Importantly, the ML-estimated dielectric constant of Ba3Nb4O18PbTi2 is 125.

Importantly, the ML-estimated dielectric constant of Cu2Cl1.99F0.01O is 6.8.